Properties predicted by machine learning

[ML-r2SCAN] Ca₃Ta₂Zn₁₀Cu₂Pt₉ (space group R3m), pair of Cu_Zn and Zn_Cu antisite defects, charge: 0: energy required to interchange two atoms on nearby lattice sites = -0.18 eV
[ML-HSE06+SOC] interface of AlₓGa₁₋ₓN (x = 0.4375) with In₀.₂₅Al₀.₅₆₂₅Ga₀.₁₈₇₅N, coherently strained to (0001)-oriented Al₀.₅₆₂₅Ga₀.₄₃₇₅N (remark: this method failed a lab check): Ev(Al₀.₄₃₇₅Ga₀.₅₆₂₅N) - Ev(In₀.₂₅Al₀.₅₆₂₅Ga₀.₁₈₇₅N) = -0.29 eV